Properties predicted by machine learning for known or invented materials

ML-r2SCAN+rVV10 run on RbGe9 (P-3) finished: ΔH_f = -0.02 eV atom⁻¹
ML-DFT (r2SCAN) run on GdTiSi (P6_3/mmc), (11-24)-oriented surface finished: work function Φ = 3.49 eV
ML-DFT (r2SCAN) run on BeFeSiO4 (R3) finished: hole eff. mass = 37 m0
ML-r2SCAN+rVV10 run on BaW2Ta2 (I4/mmm) finished: bulk modulus K = 82 GPa
ML-r2SCAN with HSE06 band edges run on AuSb2/Si(001) interface (remark: this method failed a lab check) finished: E_c − E_F at the interface = 0.58 eV
ML-r2SCAN+D3 run on melt-quenched amorphous Te-Sb-Ge-Ga-Se (31 at.% Sb, 18 at.% Ge, 8 at.% Ga and 4 at.% Se, balance Te) (remark: a learned potential made the glass) finished: form. energy = -0.02 eV atom⁻¹
ML-DFT (r2SCAN) run on YScRuPt (P4mm) finished: free-carrier plasma frequency = 3.94 eV
ML-HSE06 on a learned potential's paths run on ScPtSb (F-43m), antimony hopping between interstitial positions, ion charge: 2, path: the easiest finished: activation energy for migration = 1.06 eV
ML-DFT (r2SCAN) run on Hf in Ta at 750 K finished: grain-boundary segregation free energy ΔG_seg = -0.44 eV
ML-r2SCAN+rVV10 run on Pr2US5 (Pnma) finished: modulus of elasticity in shear = 41.5 GPa
an ML model of a dielectric-dependent hybrid+SOC run on BiInO3–SrSnO3 heterointerface, strained to KNbO3 (001) (remark: this method failed a lab check) finished: valence band discontinuity ΔE_v (positive if higher in the first layer) = 1.50 eV
ML-r2SCAN+rVV10 run on melt-quenched amorphous ZrSnON (20.5 at.% Zr, 13.7 at.% Sn, 60.5 at.% O and 5.3 at.% N) (remark: a learned potential made the glass) finished: Young's modulus (Y) = 132 GPa
ML-DFT (r2SCAN) run on RbSr(CO3)F (P-6m2) finished: hole eff. mass = 2.55 m0
ML-DFT (r2SCAN) run on LaIrAl6 (P4/mmm), (312)-oriented surface finished: surface energy γ = 1.37 J/m²
ML-DFT (r2SCAN) run on CaNb2O(As4O13)(As2O7) (C2/m) finished: static ε_r = 12.4
ML-r2SCAN with HSE06's shift run on amorphous Sn59Co30Ta11 oxide (remark: a learned potential made the glass; this method failed a lab check) finished: predicted Tauc gap = 3.07 eV
ML-DFT (r2SCAN) run on CuMg2InSe4 (I-42m), neutral Mg vacancy, Mg-rich finished: ΔE_f = 4.03 eV
ML-DD-RSH-CAM run on SrMg2Bi2 (P-3m1), Cu on Sr's site (remark: further charges may be stable) finished: charge-state transition level (0/-1) referenced to the VBM = 0.00 eV
ML-HSEsol run on AuB29N40 (P1) finished: predicted energy band gap = 2.15 eV
ML-r2SCAN+rVV10 run on Be(NO3)F (R3) finished: predicted energy band gap = 4.35 eV
ML-r2SCAN+rVV10 with HSE06 band edges run on P-3m1 AgScSe2(0001) on P3221 SiO2(10-11), fit 2 finished: valence band discontinuity ΔE_v (positive if higher in the film) = 4.01 eV
ML-DFT (r2SCAN) run on Sr3Cd2(BO3)3F (Pnma), (001)-oriented surface finished: ionization energy = 5.22 eV
ML-DFT (r2SCAN) run on W8Te (R-3) finished: modulus of elasticity in shear = 85 GPa
ML-DFT (r2SCAN) run on CaPd5As (P-31c) finished: predicted energy band gap = 0.00 eV